Estimates, from a fitted model

For each compound: ML-estimated maximum zone-centre phonon frequency [cm⁻¹]; ML-estimated Debye temperature [kelvin]; ML-estimated room-temperature thermal conductivity [W/(m K)]; ML-estimated enthalpy of formation from the elements [eV/atom]
Li3ReH10: 2000, 411, 2.5, -0.24
Mn2P0.06V1.94O7: 910, 414, 3.1, -2.32
LaSCl0.95Br0.05: 300, 272, 1.3, -2.65
K2PtI4: 190, 114, 0.72, -1.06
Ge4Ag2Te9: 220, 160, 0.8, -0.14
BaF3 [Pnma, No. 62]: 460, 263, 1.7, -3.28
K8Tb2Ni3Ge3S16: 440, 253, 1.1, -1.20
BPb2O4: 1200, 219, 1.6, -1.72
YbMn2Te5: 190, 169, 1.4, -0.71
Eu6La2MgS18Sn4: 360, 253, 1.0, -1.69
EuCu6: 250, 279, 77, -0.10
CaAs2O4: 810, 315, 2.6, -2.03
ScBi3(LaS3)4: 340, 253, 0.62, -1.61
BaCaTi2P4: 410, 358, 2.2, -1.20
La2CoIr0.56Ti0.44O6: 700, 363, 2.0, -2.78
Ag1.56Na1.44YCl6: 280, 177, 0.50, -1.84
Ir0.21Ti0.79B12: 1100, 998, 33, -0.21
SiInBiPbO6: 910, 310, 1.5, -1.92
CdF1.5Cl0.5: 360, 264, 2.2, -2.16
SmNO4: 1300, 362, 2.7, -1.79
Ba5Ge4: 200, 179, 0.72, -0.65
Co3As2S8: 460, 309, 3.3, -0.38
BiScSe: 220, 212, 10, -1.20
Er0.1Y0.9FeO3: 660, 537, 4.5, -2.87